Estimates, from a fitted model

Columns: ML-estimated high-frequency dielectric constant; ML-estimated Debye temperature [K]; ML-estimated bulk modulus K [GPa]; ML-estimated enthalpy of formation [eV per atom]
Sn0.89Er0.11O1.9: 3.9, 510, 204, -2.2
BaLa2CoO6: 5.0, 338, 103, -2.9
Eu2NdNbO6: 4.9, 371, 126, -3.4
Al3F12Sb: 2.1, 390, 34.0, -3.4
Ba2PtO4: 4.9, 297, 105, -2.1
AgInGeS4: 5.7, 221, 36.7, -0.54
B2Cr3N11Rh3: 12, 546, 161, -0.25
Ba2Cu(ClO)2: 4.4, 263, 55, -2.4